Surrogate-model predictions

Q: What does ML-estimated r²SCAN+rVV10 give for Ba(110) on ReB2(10−10) (rhenium diboride structure) (remark: this method has passed no lab check, and failed one on pairs that react)?
A: The interfacial work of separation is 2.5 J m⁻².

Task: estimate the ML-estimated r²SCAN+rVV10 result for VB(010) on top of cubic C(110) (remark: this method failed a lab check: work of separation).
Answer: interfacial work of separation 5.43 J m⁻²

Task: estimate the ML-estimated r²SCAN+rVV10 result for the calcium hexaboride-structured YB6(111)–Ce(111) interface (remark: this method has passed no lab check, and failed one on pairs that react).
Answer: interfacial work of separation 2.48 J m⁻²

Task: estimate the ML-estimated r²SCAN+rVV10 result for CrB(021) on top of K2SiF6(111) (remark: this method failed a lab check: work of separation).
Answer: interfacial work of separation 0.17 J m⁻²

Task: estimate the ML-estimated r²SCAN+rVV10 result for I41md NbP(001) on I4/mcm Mo5Si3(100).
Answer: interfacial work of separation 4.57 J m⁻²

Q: What does ML-estimated r²SCAN+rVV10 give for P63mc Ru7B3(10-10) on Pnma ScAlO3(100) (remark: this method failed a lab check: work of separation)?
A: The interfacial work of separation is 1.98 J m⁻².

Task: estimate the ML-estimated r²SCAN+rVV10 result for Pmmn CuTe(001) on Fm-3m Au(111).
Answer: interfacial work of separation 0.81 J m⁻²

Task: estimate the ML-estimated r²SCAN+rVV10 result for Zr2Si(101) on top of Pt2Si(112).
Answer: interfacial work of separation 3.75 J m⁻²

Q: What does ML-estimated r²SCAN+rVV10 give for ScPt3(100) on top of CoSi(100)?
A: The interfacial work of separation is 3.78 J m⁻².

Task: estimate the ML-estimated r²SCAN+rVV10 result for Co2Si(100) on top of Ca(100).
Answer: interfacial work of separation 2.66 J m⁻²

Task: estimate the ML-estimated r²SCAN+rVV10 result for P42/mnm TaO2(110) on Im-3m Fe(110).
Answer: interfacial work of separation 2.35 J m⁻²

Task: estimate the ML-estimated r²SCAN+rVV10 result for Pt2Ge(10-11) on top of RuAl(100).
Answer: interfacial work of separation 4.37 J m⁻²

Q: What does ML-estimated r²SCAN+rVV10 give for Cu2GeTe3(121) on top of Cu2HgSiTe4(110) (remark: this method failed a lab check: work of separation)?
A: The interfacial work of separation is 0.79 J m⁻².

Q: What does ML-estimated r²SCAN+rVV10 give for the M′-fergusonite-structured YTaO4(010)–Zr(0001) interface (remark: this method failed a lab check: a work of adhesion's change between two substrates)?
A: The interfacial work of separation is 1.7 J m⁻².

Task: estimate the ML-estimated r²SCAN+rVV10 result for Pm-3m VTc(100) on P-3m1 Ge2As2Te5(0001) (remark: this method failed a lab check: work of separation).
Answer: interfacial work of separation 2.39 J m⁻²

Q: What does ML-estimated r²SCAN+rVV10 give for R-3m RbErO2(0001) on R-3m Ba2NF(0001)?
A: The interfacial work of separation is 0.17 J m⁻².

Q: What does ML-estimated r²SCAN+rVV10 give for NiAl(110) on top of Si(110) (remark: this method failed a lab check: work of separation)?
A: The interfacial work of separation is 2.67 J m⁻².

Q: What does ML-estimated r²SCAN+rVV10 give for CuSe2(010) on top of Ta6S(001)?
A: The interfacial work of separation is 4.22 J m⁻².

Task: estimate the ML-estimated r²SCAN+rVV10 result for TaIrTe4(001) on top of LaGa2(10-11).
Answer: interfacial work of separation 0.78 J m⁻²

Q: What does ML-estimated r²SCAN+rVV10 give for P-3m1 La2O3(0001) on P-31m SrSb2O6(10-11)?
A: The interfacial work of separation is 1.53 J m⁻².

Task: estimate the ML-estimated r²SCAN+rVV10 result for Ag3Sn(001) on top of YPo(100).
Answer: interfacial work of separation 1.16 J m⁻²

Q: What does ML-estimated r²SCAN+rVV10 give for RuAl(110) on top of MgSc2S4(100) (remark: this method failed a lab check: work of separation)?
A: The interfacial work of separation is 1.57 J m⁻².

Q: What does ML-estimated r²SCAN+rVV10 give for Pm-3m Ni3Si(111) on Pm-3m LaPd3(111)?
A: The interfacial work of separation is 3.05 J m⁻².

Q: What does ML-estimated r²SCAN+rVV10 give for Fm-3m Co2FeSi(100) on Fm-3m TiN(100)?
A: The interfacial work of separation is 2.99 J m⁻².